Machine-learning estimates, not calculations

2H-MoS2 [P63/mmc], one H atom in an interstitial position in the first coordination shell of As at a site normally held by Mo by estimated HSE06 -> binding energy evaluated at the conduction band's bottom 0.47 eV
α-Al2O3, Br_O-Na_i pair by ML-estimated HSE06 (remark: shallow levels aren't counted) -> +2/0 ionization level above the VBM 6.81 eV
hafnon (HfSiO4), empty O lattice site immediately neighbouring Ni occupying one Hf site by ML-predicted HSE06 (remark: shallow levels aren't counted) -> location of ε(0/-2) above the valence band edge 4.27 eV
4H-SiC, extra Co atom between lattice sites and Te substituting for C side by side by ML-predicted HSE06 -> binding energy with the Fermi level at the conduction band's bottom 0.59 eV
HfZrO4 [Pc], complex of bromine at an oxygen site and iron on the hafnium site, an ordered alloy by estimated HSE06 -> Fermi-level-dependent binding energy at the host's own trapped hole's level 0.56 eV
α-quartz SiO2 [P3221], Ge on Si's site next to interstitial Cr by surrogate HSE06 -> complex binding energy for total charge -2 1.02 eV
zinc-blende SiGe [F-43m], extra H atom between lattice sites immediately neighbouring one Sn atom in place of a host Si atom, an ordered alloy by estimated HSE06 -> energy lowering upon pairing, Sn_Si(0) + H_i(+1) → Sn_Si–H_i(+1) 0.08 eV
silicon, 1NN complex of one P atom in place of a host Si atom with a single Li interstitial by estimated HSE06 -> defect-pair binding energy for P_Si(+1) + Li_i(+1) + 2 e⁻ → P_Si–Li_i(0) -0.01 eV
InGaZnO4 [P2/m], one Mg atom in place of a host Zn atom in the first coordination shell of Ca substituting for Ga, an ordered alloy by estimated HSE06 -> binding energy (positive if they attract) (between neutral defects) 0 eV
wurtzite ZnO, sulfur in place of one oxygen atom paired with interstitial carbon by ML-predicted HSE06 -> binding energy of the pair in charge state 0 0.01 eV
baddeleyite (ZrO2), nearest-neighbor pair of tungsten at a zirconium site and a niobium atom occupying a zirconium site by ML-predicted HSE06 (remark: shallow levels aren't counted) -> ε(+2/+1) above the valence band maximum 3.35 eV
cubic diamond (C), complex of an extra H atom between lattice sites and a single Zn atom replacing C at nearest-neighbour separation by estimated HSE06 -> binding energy (positive if they attract) (between neutral defects) 3.31 eV
cubic GaSb, nearest-neighbor pair of an extra, interstitial Co atom and N in place of one Sb atom by ML-predicted HSE06 -> binding energy (positive if they attract) (N_Sb(0) + Co_i(+1) + e⁻ → N_Sb–Co_i(0)) 0.2 eV
bixbyite In2O3, one Ti atom in place of a host In atom in the first coordination shell of the N_O substitutional defect by ML-HSE06 -> binding energy (positive if they attract) (N_O(+2) + Ti_In(+1) → N_O–Ti_In(+3)) -0.14 eV
wurtzite GaN, complex of C substituting for Ga and a F atom at an interstitial site by estimated HSE06 -> binding energy (positive if they attract) (C_Ga(+1) + F_i(0) → C_Ga–F_i(+1)) 1.74 eV
GaAs [F-43m], migration of interstitial tungsten, zinc-blende, charge +3 by surrogate r2SCAN -> migration barrier 1.73 eV
wurtzite AlN, Fe on Al's site next to Se on N's site by ML-HSE06 -> binding energy (positive if they attract) (Fe_Al(+1) + Se_N(+1) → Fe_Al–Se_N(+2)) 0.08 eV
bulk hexagonal BN, In_B-P_N complex by surrogate HSE06 -> defect-pair binding energy for In_B(+1) + P_N(+2) → In_B–P_N(+3) 2.6 eV
2H-WSe2, Se monovacancy and Ti substituting for W side by side by ML-predicted HSE06 -> binding energy (positive if they attract) (Ti_W(0) + v_Se(0) → Ti_W–v_Se(0)) 0.38 eV
2H-WS2 [P63/mmc], single Zn atom replacing W with a single O interstitial as its nearest neighbour by ML-predicted HSE06 -> neutral-state association energy 0.65 eV
hexagonal La2O3, nearest-neighbor pair of Ge substituting for La and Be at a La site by ML-estimated HSE06 (remark: shallow levels aren't counted) -> +2/0 level relative to the VBM 1.1 eV
monoclinic HfO2, one Te atom in place of a host O atom next to the F_i defect by ML-estimated HSE06 (remark: shallow levels aren't counted) -> transition level above valence band (+5/+3) 1.11 eV
bixbyite Y2O3, Te_O-V_Y complex by ML-HSE06 (remark: shallow levels aren't counted) -> ε(+1/-1) measured down from the conduction band edge 3.44 eV
rhombohedral LaAlO3 [R-3c], substitutional Ca on the La site as a nearest neighbour of C on the Al sublattice by surrogate HSE06 -> pair binding energy (C_Al(-2) + Ca_La(-1) → C_Al–Ca_La(-3)) -0.17 eV